Rough figures, taken from calculations and perturbed at random

wurtzite gallium(III) nitride in #186, C–S defect pair (C_Ga–S_N) by approximate HSE06 (remark: the host may rearrange around C_Ga–S_N(0)) => binding energy of the complex for neutral defects (positive = bound) 0.79 eV
corundum aluminum oxide, diffusion of the C_O-v_O complex, doubly negative by approximate r²SCAN (remark: At the highest saddle the closed shell isn't the lowest electronic state) => ΔEm for 3D migration 5.08 eV
4H-SiC in P63mc, Mg on Si's site next to Si on C's site by approximate HSE06 => (-1/0) defect level above the top of the valence band 1.03 eV
monoclinic HfO2 in P21/c, Lu on Hf's site next to S on O's site by approximate HSE06 (remark: Lu_Hf–S_O(+7) may not be converged; S_O(+8) may not be converged; a level of Lu_Hf–S_O may be missing) => binding energy of the complex for Lu_Hf^-1 + S_O^+8 -> (Lu_Hf-S_O)^+7 (positive = bound) 1.37 eV
diamond cubic silicon, Ge–F defect pair (Ge_Si–F_i) by approximate HSE06 => binding energy of the complex for Ge_Si^0 + F_i^+1 -> (Ge_Si-F_i)^+1 (positive = bound) -0.14 eV
HZO (HfZrO4) in #7, La–Ta defect pair (La_Zr–Ta_Hf), an ordered alloy by approximate HSE06 => binding energy of the complex for neutral defects (positive = bound) 4.45 eV
cubic yttria, Ge–O defect pair (Ge_Y–O_i) by approximate HSE06 (remark: Ge_Y–O_i(-1) is lower with its parts further apart) => (-3/-1) defect level above the top of the valence band 4 eV
alpha-quartz SiO2 in P3221, As on Si's site next to Mg on Si's site by approximate HSE06 => (-1/0) defect level above the top of the valence band 2.24 eV
beta-Ga2O3 in C2/m, Ge on Ga's site next to Zr on Ga's site by approximate HSE06 => binding energy of the complex for Fermi level at the host's own trapped hole's level (positive = bound) -0.49 eV
fluorite-type calcium fluoride, interstitial In diffusion, singly positive by approximate HSE06 (remark: r2SCAN's barrier changed by -0.34 eV from the smaller supercell to the larger, so it may not be converged in the cell's size) => ΔEm for 3D migration 1.43 eV
zircon (ZrSiO4), oxygen–zirconium divacancy (v_O–v_Zr) by approximate HSE06 (remark: v_Zr(-4) may not be converged) => binding energy of the complex for v_O^+2 + v_Zr^-4 -> (v_O-v_Zr)^-2 (positive = bound) 3.58 eV
2H-aluminum nitride, B–Li defect pair (B_Al–Li_Al) by approximate HSE06 => binding energy of the complex for B_Al^0 + Li_Al^0 -> (B_Al-Li_Al)^0 (positive = bound) 0.81 eV
monoclinic zirconium dioxide in #14, Ge–O defect pair (Ge_Zr–O_i) by approximate HSE06 => binding energy of the complex for Ge_Zr^0 + O_i^+1 -> (Ge_Zr-O_i)^+1 (positive = bound) 0.43 eV